Machine-learning estimates, not calculations

formula & system & theory & remark & result \\
\hline
rutile SnO₂ & tin-site barium neighboring tin-site silicon (Ba_{Sn}–Si_{Sn}) & estimated DFT-HSE06 & shallow levels aren't counted & Ec − ε(+/0) 2.23 eV \\
bixbyite Y₂O₃ & yttrium-site molybdenum neighboring a copper interstitial (Mo_{Y}–Cuᵢ) & ML-DFT-HSE06 & shallow levels aren't counted & Ec − ε(3+/2+) 3.46 eV \\